Surrogate-model predictions

crystal; theory; W_sep [J m-2]
LaZn(110) covered by SrMg(100); ML-estimated r²SCAN+rVV10; 1.45